Within ML-r2SCAN meta-GGA, CoNi8Rh4 (Cmmm) is found to have an estimated E_gap of 0.0 eV. Within ML-r2SCAN meta-GGA, Mn3CrHg4O16 (P6222) (remark: without LO-TO splitting) is found to have an ω_max(Γ) of 818 cm⁻¹. Within ML-HSE06 + SOC, the GaAsSb (Sb content 31.25%)/InAlP (In content 62.5%) interface, (001) orientation, at the in-plane lattice constant of GaAs (remark: this method failed a lab check) is found to have an electron barrier from GaAs0.6875Sb0.3125 into In0.625Al0.375P of 0.2 eV. Within ML-r2SCAN with hybrid band edges, amorphous Al0.9Si0.1N1.03 on monolayer WSe2 (remark: a learned potential made the glass; this method failed a lab check) is found to have a ΔE_c (Al0.9Si0.1N1.03 relative to WSe2) of 0.9 eV. Within ML-r2SCAN with HSE06's shift, amorphous HZO (Zr:Hf = 84:16) (remark: a learned potential made the glass; this method failed a lab check) is found to have an estimated optical band gap E_g from the Tauc plot of 5.1 eV. Rh on 3C-SiC(110) was studied in ML-r2SCAN with HSE06 band edges (remark: this method failed a lab check), where its electron barrier height equals 0.8 eV. Within ML-r2SCAN, over all directions, orthorhombic Cu8GeS6 (Pna21) is found to have a CBM effective mass of 0.26 m0. Within ML-r2SCAN+rVV10, triclinic C10H10MnN8O6 (P-1) is found to have an estimated E_gap of 1.4 eV. Within ML-r2SCAN+rVV10, Ir(001) deposited on KCl(110) (remark: this method failed a lab check) is found to have a work of separation of 0.7 J/m^2. amorphous B24.3Si17.6O30.8N27.3 was studied in ML-r2SCAN+rVV10 (remark: a learned potential made the glass), where its mass density equals 2.2 g/cm^3. Within ML-HSE06 hybrid DFT, amorphous Sb80Y13Ta7 oxide (remark: a learned potential made the glass) is found to have an estimated gap with tail states of 3.7 eV. Within ML-DD-RSH-CAM, rhombohedral Li2GeRu2PbS7 (R3m) is found to have an estimated E_gap of 1.3 eV.